According to ML-RPBE, a ThPd₃(10-10) slab (space group P6₃/mmc, hexagonal) has an Ead of O using RPBE of -0.72 eV.
According to ML-RPBE, a ScSb₃O₈(0 0 1) slab (space group Immm, orthorhombic) has an Ead of Cl using RPBE of 0.28 eV.
According to ML-RPBE, the (111) surface of TaNi3Pd2 (space group Cmmm) has a RPBE-calculated adsorption energy E_ads for OH of -0.93 eV.
According to an ML model of the study of adsorption in HSE06 (starting from r²SCAN's structures), a (1 1 1) slab of FeSn₂ (iron distannide) (space group Fm-3m, cubic) has a HSE06 adsorption energy of C of 3.65 eV.
According to an ML model of the study of adsorption in HSE06+D4 (starting from r²SCAN's structures), the (110) surface of ZnSc2SnN4 (space group Pmn21) has an energy of adsorption of CO from the D4-corrected HSE06 hybrid functional of -1.24 eV.
According to ML-RPBE, a Ni₂MnGe(1 1 0) slab (space group Fm-3m, cubic) has an Ead of O using RPBE of -0.09 eV.
According to ML-r2SCAN, a Zr₄Ta₂Nb₃Mo₃W₇(1 1 -1) slab (space group C2, monoclinic) has a meta-GGA (r2SCAN) adsorption energy for *O of -2.96 eV.
According to ML-RPBE, a ZrCo₂Ga₃(10-11) slab (space group P6/mmm, hexagonal) has an Ead of S using RPBE of -1.81 eV.
According to ML-r2SCAN, the (11-22) surface of Ti3Fe3Re2C8 (space group P-6m2) has a meta-GGA (r2SCAN) adsorption energy for *H of -0.97 eV.
At the ML-RPBE level, a NiMg₂(1 1 1) slab (space group Fd-3m, cubic) shows a RPBE-calculated adsorption energy E_ads for CO of -1.42 eV.
According to an ML model of the study of adsorption in HSE06 (starting from r²SCAN+rVV10's structures), a Ni₂Ag₅Mg₂Bi₄Te₂(0001) slab (space group R-3m, rhombohedral) has a ΔE_ads(CO) at the HSE06 level of -0.23 eV.
At the ML-r2SCAN level, a LiBe₄Si₆Hg₃As₁₃(2 1 1) slab (space group I-42m, tetragonal) shows a meta-GGA (r2SCAN) adsorption energy for *H of -0.41 eV.
At the ML-r2SCAN level, a Ru₂Si₉(1 0 0) slab (space group P2₁/c, monoclinic) shows a meta-GGA (r2SCAN) adsorption energy for *F of -1.44 eV.
According to an ML model of the study of adsorption in HSE06 (starting from r²SCAN's structures), an AlZn₃(3 1 0) slab (space group Pm-3m, cubic) has a ΔE_ads(OH) at the HSE06 level of -0.75 eV.
At the ML-r2SCAN level, a Mg₂Pt₃Sb(01-15) slab (space group R-3m, rhombohedral) shows a r²SCAN adsorption energy of NH₃ of -0.98 eV.
According to an ML model of the study of adsorption in HSE06+D4 (starting from r²SCAN+rVV10's structures), an In₂SnTe(1 1 0) slab (space group I-42d, tetragonal) has an adsorption energy ΔE_S calculated with HSE06+D4 of -0.32 eV.
According to an ML model of the study of adsorption in HSE06+D4 (starting from r²SCAN's structures), a Ca₅Be₆Zn₂O₁₃(1 0 0) slab (space group Imm2, orthorhombic) has an adsorption energy ΔE_H calculated with HSE06+D4 of -0.01 eV.
According to ML-RPBE, the (001) surface of GePuO4 (space group Pmma) has an Ead of O using RPBE of 3.47 eV.
At the ML model of the study of adsorption in HSE06+D4 (starting from r²SCAN's structures) level, a CuIrTe₄(1 1 -2) slab (space group C2/m, monoclinic) shows an adsorption energy ΔE_O calculated with HSE06+D4 of 1.67 eV.
At the ML-RPBE level, a Sc₈GeB₃As₄(0 1 0) slab (space group Pmmn, orthorhombic) shows an Ead of C using RPBE of 2.63 eV.
At the ML-RPBE level, a ZrFe₂Cu(1 0 0) slab (space group I4mm, tetragonal) shows an Ead of O using RPBE of -2.05 eV.
At the ML-r2SCAN level, a SrFeSi₂O₆(10-10) slab (space group P-3, trigonal) shows a r²SCAN adsorption energy of H₂O of -1.15 eV.
At the ML model of the study of adsorption in HSE06 (starting from r²SCAN's structures) level, a Cd₂GaCr₃S₈(0001) slab (space group R-3m, rhombohedral) shows a ΔE_ads(NH₃) at the HSE06 level of -1.29 eV.
According to ML-r2SCAN, a Ga₂RuO₅(10-14) slab (space group R-3m, rhombohedral) has a meta-GGA (r2SCAN) adsorption energy for *F of -0.28 eV.